These calculated values have been blurred a little, so none is exact

wurtzite ZnO, Ga on Zn's site next to Ga on Zn's site by approximate HSE06 => association energy for Ga_Zn(+1) + Ga_Zn(+1) → Ga_Zn–Ga_Zn(+2) -0.16 eV
litharge-type SnO, In on Sn's site next to N on O's site by approximate HSE06 => pair binding energy for a Fermi level at mid-gap -0.46 eV
4H-SiC, pair made of a vanadium substitutional on Si and H at an interstitial site by approximate HSE06 => binding energy (positive if they attract) (vanadium_Si(0) + H_i(+1) → vanadium_Si–H_i(+1)) 0.75 eV
SiO2 in P3221, fluorine hopping via vacancies, α-quartz, on O's site, paired with a vacancy of O, charge +1 by approximate r2SCAN (remark: r2SCAN's barrier changed by +0.31 eV from the smaller supercell to the larger, so it may not be converged in the cell's size; The r2SCAN search in 72 sites also met a path whose top is at only about 4.1 eV; At the highest saddle the closed shell isn't the lowest electronic state) => energy barrier for diffusion (excluding formation) (in all three dimensions) 4.9 eV
ferroelectric orthorhombic HfO2, O atom at an interstitial site by approximate HSE06 => 0/-2 level relative to the VBM 2.28 eV
bulk 2H-MoS2, C substituting for S next to substitutional W on the Mo sublattice by approximate HSE06 => neutral-state association energy -0.18 eV
HfZrO4 in Pc, Mg on the Hf sublattice paired with a vacancy left by a missing O atom at nearest-neighbour distance, an ordered alloy by approximate HSE06 (remark: the host may rearrange around Mg_Hf–v_O(+2); a lower state of Mg_Hf–v_O(+2) may be missing; the host may rearrange around Mg_Hf(0)) => binding energy (positive if they attract) (Mg_Hf(0) + v_O(+2) → Mg_Hf–v_O(+2)) 0.94 eV
beta-Ga2O3, O interstitial beside Al at a Ga site by approximate HSE06 => thermodynamic charge transition level (+1/0) from the valence band 1.44 eV